Estimated by a model fitted to DFT

## Na(110) grown on Ti₃AlN(110)
ML-r2SCAN+rVV10 results
work of separation: 1.11 J/m^2